Estimates, from a fitted model

Table. ML-estimated Vickers hardness [GPa].
CuCoS: 2.67
Bi$_{4}$Ag$_{12}$O$_{13}$: 2.19
CuTl$_{3}$La: 1.72
NbHf$_{4}$Ge$_{5}$: 5.9
Ca2BaRuO5: 7.6
Fe$_{3}$N$_{0.972}$As$_{0.108}$: 8.2
Tm5Co4Ge14: 4.40
Pt$_{2.98}$Au$_{0.02}$Pb: 1.97
Ta$_{23}$Eu$_{6}$ (Fm$\bar{3}$m): 2.91
Ni$_{7}$Mo$_{6}$: 6.8
Ti$_{0.05}$Ta$_{0.95}$C: 23.6
CoBPdRu: 8.0
Sc3Au: 3.46
Ti10TbSi2: 7.2
Be3Co4Si3SO12: 9.3
SmPdNi$_4$: 4.86